# Estimates from a network trained on simulations for known or invented materials

| Formula | Symmetry | System | Functional | Remark | Result |
|---|---|---|---|---|---|
| HoTcS5 | I-4 | - | ML-PBE0 | without LO-TO splitting | highest phonon wavenumber at q = 0 (without LO–TO splitting) 485 cm^-1 |
| Bi2O2Se | No. 15 | F_Se defect, in the growth that favours it most | ML-r²SCAN+rVV10 with HSE06 band edges | further charges may be stable | defect formation energy E^f for a mid-gap Fermi level -0.1 eV |
| amorphous Al0.79Pb0.21O1.395 | - | - | ML-r²SCAN+rVV10 | a learned potential made the glass | density 4.6 g cm⁻³ |
| amorphous B0.71P0.29O1.79 | - | - | ML-r²SCAN+rVV10 | a learned potential made the glass | Young's modulus E 42 GPa |
| Ga4N11Sc6Y | No. 4 | - | ML-r2SCAN | - | ion-clamped dielectric constant (r²SCAN) 6.4 |
| CaMo2O4 | No. 63 | - | ML-r2SCAN | - | isotope-pure κph at room temperature, averaged over directions (BTE, r2SCAN) 14 W/mK |
| Zn10Ag2PdAu | R3 | - | ML-r2SCAN | - | estimated Eg 0.0 eV |
| amorphous Y49Ta41Si10 oxide | - | - | ML-r²SCAN with HSE06's shift | a learned potential made the glass; this method failed a lab check | estimated Tauc optical gap 5.1 eV |
| amorphous Ta0.44Zr0.31Hf0.25O2.22 | - | - | ML-r²SCAN+rVV10 | a learned potential made the glass | Young's modulus E 118 GPa |
| Mo(110) on Ta2O5(111) (B-type pentoxide structure) | - | - | ML-r²SCAN+rVV10 | this method failed a lab check | ideal work of separation 1.9 J/m^2 |
| BaGe2O9SZn2 | No. 2 | Cl_i defect | an ML model of the study of a defect (r²SCAN, against HSE06's band edges) | further charges may be stable | defect formation energy for a midgap Fermi level, minimized over the allowed atomic chemical potentials 2.1 eV |
| CaCu2F6 | No. 12 | - | ML-r2SCAN | - | electron band mass 26 mₑ |
| MgO5SiSn | No. 62 | (211) surface plane | ML-r²SCAN+rVV10 | - | ionization potential 6.8 eV |
| InPd6Se | No. 123 | - | ML-r2SCAN | - | bulk modulus 154 GPa |
| N3F4 | Pbcn | - | ML-HSE06 | - | estimated Eg 5.9 eV |
| rock-salt MgO(100)/cubic BeSe(110) heterostructure | - | - | ML-r²SCAN+rVV10 with HSE06 band edges | - | barrier height for holes going from the film to the substrate 0.1 eV |
| Cu2O4Zn | No. 141 | - | ML-r2SCAN | - | ε(0) 11 |
| C12LiNa | No. 191 | (10-10) surface plane | ML-r2SCAN | - | surface energy σ 1.2 J/m^2 |
| amorphous Ge52Lu26S22 | - | - | ML-r²SCAN with HSE06's shift | a learned potential made the glass; this method failed a lab check | estimated Tauc optical gap 1.4 eV |
| amorphous B25Co9Fe55Sr11 | - | - | ML-r2SCAN | a learned potential made the glass | density 6.2 g cm⁻³ |
| In4AsP3 | Amm2 | O on P's site | ML-r²SCAN+rVV10 with HSE06 band edges | further charges may be stable | E(+/0) - E_VBM 1.0 eV |
| Au3O3Y | No. 214 | Sb_Au defect | an ML model of the study of a defect (r²SCAN, against HSE06's band edges, with one trapped carrier's self-interaction removed) | further charges may be stable | defect formation energy for a midgap Fermi level, minimized over the allowed atomic chemical potentials 2.8 eV |
| half-Heusler BiHoPd | - | (100) surface plane | ML-r2SCAN | - | surface energy σ 1.0 J/m^2 |
| amorphous SiO2 covered by Co3La | - | - | ML-r2SCAN | a learned potential made the glass | ideal work of separation with unrelaxed surfaces 1.8 J/m^2 |